| formula | functional | remark | result |
|---|---|---|---|
| gallium-germanium-tellurium-selenium glass (11 at.% Ga, 38 at.% Ge, 42 at.% Te and 9 at.% Se) | ML-r2SCAN+D3 | a learned potential made the glass | E_form -0.06 eV atom⁻¹ |
| post-perovskite CaPtO3(110) grown on monoclinic LaNbO4(110) | ML-r2SCAN+rVV10 with HSE06 band edges | - | band offset VBM(film) − VBM(substrate) 1.17 eV |